Estimated by a model fitted to DFT

At the ML-r2SCAN+rVV10 level, Cd(0001) on NiSi2(110) (fluorite structure) (remark: this method has passed no lab check, and failed one on pairs that react) shows a W_sep of 1.26 J m⁻². According to ML-r2SCAN+rVV10, a tetragonal NbRu(111)/monoclinic Nb2Se(100) stack has a W_sep of 2.95 J m⁻². At the ML-r2SCAN+rVV10 level, Pm-3n Nb3Au(110) on Fm-3m InTe(100) shows a W_sep of 2.37 J m⁻². At the ML-r2SCAN+rVV10 level, Pbcn FeAl3Si2(100) on P63/mmc NiAs(10-11) shows a W_sep of 2.41 J m⁻². According to ML-r2SCAN+rVV10, a cubic aluminum(110)/cubic thorium monotelluride (100) stack has a W_sep of 2.67 J m⁻². According to ML-r2SCAN+rVV10, P4mm BaTiO3(110) on Pnma SrZrO3(001) has a W_sep of 2.84 J m⁻². At the ML-r2SCAN+rVV10 level, a tetragonal molybdenum dioxide (100)/orthorhombic potassium aurate (011) stack (remark: this method failed a lab check: work of separation) shows a W_sep of 0.48 J m⁻². According to ML-r2SCAN+rVV10, an orthorhombic Ti3B4(001)/gallium selenide (0001) (P-6m2) stack (remark: this method failed a lab check: work of separation) has a W_sep of 1.28 J m⁻². At the ML-r2SCAN+rVV10 level, a gold(001) coating on Ta-ended ε-Fe2N-type ditantalum nitride (10−11) (remark: this method has passed no lab check, and failed one on pairs that react) shows a W_sep of 4.18 J m⁻². According to ML-r2SCAN+rVV10, a tetragonal diplatinum silicide (112)/orthorhombic calcium stannate (001) stack (remark: this method failed a lab check: work of separation) has a W_sep of 1.78 J m⁻². At the ML-r2SCAN+rVV10 level, R-3m Y2C(0001) on I4/mmm In(101) shows a W_sep of 2.2 J m⁻². According to ML-r2SCAN+rVV10, Pm-3m CoAl(110) on R-3m PdCoO2(0001) has a W_sep of 5.06 J m⁻². According to ML-r2SCAN+rVV10, a cubic lanthanum antimonide (100)/hexagonal osmium(0001) stack has a W_sep of 2.57 J m⁻². According to ML-r2SCAN+rVV10, a cubic TiTc(100)/cubic niobium monoxide (100) stack has a W_sep of 6.69 J m⁻². At the ML-r2SCAN+rVV10 level, a cubic PtIn2(111)/monoclinic manganese phosphorus trisulfide (001) stack (remark: this method failed a lab check: work of separation) shows a W_sep of 0.39 J m⁻². At the ML-r2SCAN+rVV10 level, Fm-3m Rh2P(110) on Cmmm Ta5B6(010) shows a W_sep of 4.23 J m⁻². At the ML-r2SCAN+rVV10 level, a hexagonal tantalum disilicide (10-11)/trigonal lanthanum oxyselenide (0001) stack (remark: this method failed a lab check: work of separation) shows a W_sep of 1.29 J m⁻². According to ML-r2SCAN+rVV10, an orthorhombic hafnium disilicide (021)/orthorhombic yttrium scandate (100) stack (remark: this method failed a lab check: work of separation) has a W_sep of 1.31 J m⁻². At the ML-r2SCAN+rVV10 level, an orthorhombic IrGe(101)/tetragonal lanthanum oxyfluoride (101) stack (remark: this method failed a lab check: work of separation) shows a W_sep of 1.02 J m⁻². At the ML-r2SCAN+rVV10 level, P63/mmc Mo2GaC(0001) on Pnma YF3(010) (remark: this method failed a lab check: work of separation) shows a W_sep of 0.63 J m⁻². At the ML-r2SCAN+rVV10 level, a tetragonal zinc fluoride (110)/tetragonal Cu2CdSnTe4(101) stack shows a W_sep of 0.65 J m⁻². At the ML-r2SCAN+rVV10 level, a tetragonal molybdenum disilicide (001)/hexagonal nickel arsenide (10-11) stack shows a W_sep of 2.89 J m⁻². According to ML-r2SCAN+rVV10, a rhombohedral arsenic(0001)/cubic barium fluoride (111) stack (remark: this method failed a lab check: work of separation) has a W_sep of 0.24 J m⁻². At the ML-r2SCAN+rVV10 level, I4/mmm Pt2Si(100) on Fm-3m Mg2Sn(110) (remark: this method failed a lab check: work of separation) shows a W_sep of 2.27 J m⁻².